Surrogate-model predictions

4H-SiC, substitutional Mg on the C site and a single O atom replacing C side by side
functional: ML-estimated HSE06
binding energy of the pair in charge state +3: 0.4 eV